Formula  Theory  Remark  Electron barrier from the first layer into the second [eV]
KTa<sub>x</sub>Sb<sub>1−x</sub>O<sub>3</sub> (x = 0.75)/KTa<sub>x</sub>Nb<sub>1−x</sub>O<sub>3</sub> (x = 0.25) interface grown on PbHfO<sub>3</sub>(001)  an ML model of a dielectric-dependent hybrid with spin–orbit coupling  this method failed a lab check  -0.7
β-Al<sub>1.25</sub>In<sub>0.25</sub>Ga<sub>0.5</sub>O<sub>3</sub>/β-Al<sub>0.75</sub>In<sub>0.5</sub>Ga<sub>0.75</sub>O<sub>3</sub> interface grown on β-Al<sub>0.5</sub>Ga<sub>1.5</sub>O<sub>3</sub>(001)  an ML model of a dielectric-dependent hybrid with spin–orbit coupling  this method failed a lab check  -0.7
KTa<sub>x</sub>Nb<sub>1−x</sub>O<sub>3</sub> (x = 0.25)/PbHfO<sub>3</sub> interface grown on SrTiO<sub>3</sub>(001)  an ML model of a dielectric-dependent hybrid with spin–orbit coupling  this method failed a lab check  0.9
LaScO3/LaSc0.75Y0.25O3 on BaZr0.5Sn0.5O3(001)  an ML model of a dielectric-dependent hybrid with spin–orbit coupling  this method failed a lab check  0.2